# Estimates from a network trained on simulations for materials that may not exist

Crystal & Symmetry & Case & Method & Remark & Result \\
\hline
BaIn$_5$Rh$_2$ & Immm, No. 71 & - & ML-r²SCAN & - & mean interband ε2 from 800 to 2500 nm 36.3 \\
InBO$_3$ & R-3c, No. 167 & interstitial H atom, defect formation energy minimized over growth conditions & ML-r2SCAN with HSE06 band edges & further charges may be stable & formation energy with Fermi level at valence band top (charge -1) 6.65 eV \\
CoRh5Fe2 & Pbam & - & ML-r²SCAN & - & largest spin moment within a sphere 3.36 μB \\
Ca$_8$Mg$_2$WPt & P422, No. 89 & - & ML-r²SCAN & - & plasmonic quality −ε1/ε2 at 633 nm 1.02 \\
KRbHfO$_3$ & P2$_1$/m, No. 11 & - & ML-DD-r2SCANH with spin-orbit coupling & - & excess of the least direct gap over the band gap by DD-r2SCANH 0.033 eV \\
Zr4Ge3Si & Pm & - & ML-r²SCAN & - & elastic constant (C44) 105.2 GPa \\
CaSnF6 & R-3 & at 300 K & ML-r²SCAN & - & isochoric heat capacity 2.13 MJ/(m³ K) \\
V$_4$Cr$_5$ & C2/m, No. 12 & - & ML-r²SCAN & - & resistivity times mean free path 9.4 ×10⁻¹⁶ Ω m² \\